Approximate values from a learned model

ML-r2SCAN gives the Ti3SiC2/BP (110) interface an interfacial energy per unit area (γ_int) of -0.3 J/m².
ML-r2SCAN predicts that Al2Zn2BiMo2AsO12 (space group R3m) has an electronic dielectric constant of 4.6.
ML-r2SCAN gives Ru5Si3 (space group Pbam) an estimated band gap of 0.0 eV.
ML-r2SCAN predicts that TiHf4NbW4 (space group P21/m) has an E_form of 0.0 eV per atom.
ML-r2SCAN+rVV10 predicts that rhombohedral IrF3 (01-12) with a monoclinic MoO2 (10-1) overlayer (remark: this method failed a lab check) has a work of interfacial separation of 2.3 J/m².
ML-r2SCAN gives La in Al at 900 K a grain boundary segregation free energy of -1.8 eV.
ML-r2SCAN gives CaMg(AsO4)(OH) (space group P212121) (at 300 K) a lattice thermal conductivity κl in the absence of isotopic disorder of 3 W/m-K.
ML-r2SCAN predicts that Nb2MoHg (space group Fm-3m) has a bulk resistivity at room temperature of 29 μΩ·cm.